According to ML-r2SCAN+rVV10, RaTiP [Pnma] has an atomisation energy per atom including spin-orbit effects of 4.18 eV per atom. At the ML-r²SCAN level, Sc₃ThZrON₄ [C2/m] shows a Fermi-level density of states of 0.260 per eV per atom.